ML-r2SCAN+rVV10 predicts that melt-quenched amorphous Ge65Ti19H16 (2.211 g/cm3) (remark: a learned potential made the glass) has a modulus of elasticity in tension of 95 GPa. ML-r2SCAN+rVV10 predicts that melt-quenched amorphous Se54Ge31Te15 (remark: a learned potential made the glass) has a modulus of elasticity in tension of 16.6 GPa. ML-r2SCAN+rVV10 gives amorphous Sr62H29Zr9 oxide (remark: a learned potential made the glass) a modulus of elasticity in tension of 56 GPa. ML-r2SCAN+rVV10 predicts that amorphous H40N33B18Si9 at 1.727 g/cm³ (remark: a learned potential made the glass) has a modulus of elasticity in tension of 63 GPa. ML-r2SCAN+rVV10 predicts that amorphous In79W21 oxide (remark: a learned potential made the glass) has a modulus of elasticity in tension of 90 GPa. ML-r2SCAN+rVV10 predicts that amorphous Lu55B33P12 oxide (remark: a learned potential made the glass) has a modulus of elasticity in tension of 91 GPa. ML-r2SCAN+rVV10 predicts that amorphous Si23As15Se41Te21 (remark: a learned potential made the glass) has a modulus of elasticity in tension of 14.2 GPa. ML-r2SCAN+rVV10 gives melt-quenched amorphous HfO2-TiO2-Al2O3-Sc2O3 (22.6 mol% TiO2, 7.9 mol% Al2O3 and 5.1 mol% Sc2O3, balance HfO2) (remark: a learned potential made the glass) a modulus of elasticity in tension of 145 GPa.